Q: What does ML-r2SCAN+rVV10 give for K4CdP2 in Cc?
A: The Young modulus is 23.5 GPa.